Estimated by a model fitted to DFT

Task: estimate the estimated HSE06 result for a K atom at an interstitial site next to a K atom at an interstitial site in diamond-cubic Ge (space group Fd-3m).
Answer: binding energy (positive if they attract) (Fermi level at mid-gap) -0.15 eV

Q: What does ML-predicted HSE06 give for the 1NN complex of P at a site normally held by O with one O atom in an interstitial position in beta-Ga2O3 (space group C2/m)?
A: The charge-neutral pair binding energy is 1.61 eV.

Task: estimate the ML-predicted HSE06 result for Al substituting for Si as a nearest neighbour of one N atom in an interstitial position in 4H-SiC (space group P63mc).
Answer: binding energy for Al_Si(-1) + N_i(+1) → Al_Si–N_i(0) 1.03 eV

Q: What does ML-predicted HSE06 give for a single Au atom replacing Si and Pd substituting for Si on neighbouring sites in silicon?
A: The binding energy of the complex formed via Au_Si(-1) + Pd_Si(0) → Au_Si–Pd_Si(-1) is 1.59 eV.

Q: What does surrogate HSE06 give for a nearest-neighbor pair of Mo in place of one Zr atom and substitutional C on the Zr sublattice in baddeleyite (ZrO2) (remark: shallow levels aren't counted)?
A: The charge transition level (+2/+1) below the conduction band minimum is 2.23 eV.

Q: What does estimated r2SCAN give for Cu_i [0] in zinc-blende BAs?
A: The kinetic barrier to long-range diffusion is 1.03 eV.

Q: What does ML-estimated HSE06 give for B on Hf's site next to P on Hf's site in monoclinic HfO2 (remark: shallow levels aren't counted)?
A: The energy of the -4/-5 transition above the valence band top is 5.67 eV.

Task: estimate the estimated r2SCAN result for Zr_i with charge +2 in BeO (space group P63mc) (wurtzite).
Answer: migration barrier 1.84 eV